Estimates from a network trained on simulations for known or invented materials:

Li3Ni2Zn4 (space group C2/m) by ML-DFT-r2SCAN → bulk resistivity times mean free path along the axis where the product is largest 15 ×10⁻¹⁶ Ω m²
cubic MgFe6Tl (space group Fm-3m) by ML-DFT-r2SCAN → −ε_1/ε_2 at 633 nm 0.4
Pd2PtSe4 (space group Imma) by ML-DFT-r2SCAN → wavelength of the dip in R(λ) 515 nm
tetragonal Hf3Pt4Ga (space group P4/mmm) by ML-DFT-r2SCAN → smallest intraband plasma frequency 3.0 eV
tetragonal Ti8AlSi3WC3 (space group P4/mmm) by ML-DFT-r2SCAN → R at the reflectance dip 47 %
cubic Y6CuSn (space group Pm-3) by ML-DFT-r2SCAN → net magnetization 0.08 μB per atom
monoclinic MgZn3W3S10 (space group Cm), aluminum atom occupying a magnesium lattice site by ML-DFT-HSE06 (remark: further charges may be stable) → (+/0) level's depth below the conduction band minimum 0.3 eV
orthorhombic HgCd3Te4 (space group Amm2) by ML-r2SCAN+rVV10 shifted to the HSE06 gap → Δn at 589 nm 0.04